Surrogate-model predictions for possibly hypothetical materials (not calculations)

With ML-DFT-r2SCAN, we obtain for orthorhombic Fe₃H₂Ru₃ (space group Cmcm) a minimum plasma frequency of 2.63 eV.
With ML-DFT-r2SCAN, we obtain for orthorhombic C₂CoTa₄ (space group Cmcm) a minimum plasma frequency of 2.37 eV.
With ML-DFT-r2SCAN, we obtain for orthorhombic Al₃BCu₂Sc₂Ti (space group Amm2) a minimum plasma frequency of 2.02 eV.
Calculations on tetragonal Cu₂Hf₂Mo₄N₉ (space group I4mm) with ML-DFT-r2SCAN yield a minimum plasma frequency of 0.59 eV.
Calculations on orthorhombic Ca₃CuGa₂ (space group Cmmm) with ML-DFT-r2SCAN yield a minimum plasma frequency of 5.28 eV.
With ML-DFT-r2SCAN, we obtain for Pd2IrS2 (space group Ibam) a minimum plasma frequency of 2.66 eV.
With ML-DFT-r2SCAN, we obtain for Ca3Pd2Ag4 (space group C2/m) a minimum plasma frequency of 4.16 eV.
With ML-DFT-r2SCAN, we obtain for orthorhombic Ba₂PPd₃ (space group Pmm2) a minimum plasma frequency of 1.61 eV.
With ML-DFT-r2SCAN, we obtain for monoclinic CoMn₂N₈Sr₈ (space group C2/m) a minimum plasma frequency of 0.53 eV.
Calculations on orthorhombic NiRh₄W₃ (space group Pmmm) with ML-DFT-r2SCAN yield a minimum plasma frequency of 3.24 eV.
Calculations on ScTiPt6 (space group P4/mmm) with ML-DFT-r2SCAN yield a minimum plasma frequency of 3.50 eV.
Calculations on monoclinic P₈S₄Sc₃ (space group P2₁/m) with ML-DFT-r2SCAN yield a minimum plasma frequency of 0.59 eV.
With ML-DFT-r2SCAN, we obtain for Y3Mg2Ag (space group P4/mmm) a minimum plasma frequency of 3.18 eV.
With ML-DFT-r2SCAN, we obtain for tetragonal B₂EuNRh₂ (space group I4/mmm) a minimum plasma frequency of 2.79 eV.
With ML-DFT-r2SCAN, we obtain for tetragonal MnNbRuTi (space group P4mm) a minimum plasma frequency of 3.63 eV.
With ML-DFT-r2SCAN, we obtain for rhombohedral Au₃ErGa₇ (space group R3̄c) a minimum plasma frequency of 2.66 eV.
With ML-DFT-r2SCAN, we obtain for orthorhombic Ag₂AuGa (space group Pnma) a minimum plasma frequency of 4.93 eV.
With ML-DFT-r2SCAN, we obtain for tetragonal Bi₂Co₂Sc (space group I4/mmm) a minimum plasma frequency of 2.30 eV.
With ML-r2SCAN+rVV10, we obtain for orthorhombic Ca₄Ir (space group Cmmm) a minimum plasma frequency of 2.89 eV.
With ML-r2SCAN+rVV10, we obtain for tetragonal AgBiLa₂ (space group P4/mmm) a minimum plasma frequency of 2.98 eV.
With ML-DFT-r2SCAN, we obtain for BiHfGe2O8 (space group I-4m2) a minimum plasma frequency of 0.58 eV.
Calculations on tetragonal Fe₄InIr (space group P4/mmm) with ML-DFT-r2SCAN yield a minimum plasma frequency of 4.03 eV.
Calculations on hexagonal Pt₄Sb₆Sr (space group P6̄m2) with ML-DFT-r2SCAN yield a minimum plasma frequency of 3.20 eV.
Calculations on orthorhombic Bi₁₁CaGeSiZr₅ (space group Amm2) with ML-DFT-r2SCAN yield a minimum plasma frequency of 1.65 eV.
Calculations on orthorhombic InPRu₂ (space group Cmcm) with ML-DFT-r2SCAN yield a minimum plasma frequency of 2.57 eV.
With ML-DFT-r2SCAN, we obtain for monoclinic Ba₃Hf₂P₆Zr (space group C2/m) a minimum plasma frequency of 1.52 eV.
Calculations on Pd12RuAu3 (space group Pmmm) with ML-DFT-r2SCAN yield a minimum plasma frequency of 3.70 eV.
With ML-DFT-r2SCAN, we obtain for SrRh2Ga2B (space group Pmma) a minimum plasma frequency of 2.88 eV.
Calculations on tetragonal Al₅CaRh (space group P4/mmm) with ML-DFT-r2SCAN yield a minimum plasma frequency of 4.15 eV.
Calculations on Te4Ba5 (space group C2/m) with ML-r2SCAN+rVV10 yield a minimum plasma frequency of 1.68 eV.
With ML-r2SCAN+rVV10, we obtain for SrSc2Ni (space group Cmcm) a minimum plasma frequency of 1.55 eV.
Calculations on orthorhombic PdTa₃Ti₄ (space group Pmmm) with ML-DFT-r2SCAN yield a minimum plasma frequency of 2.86 eV.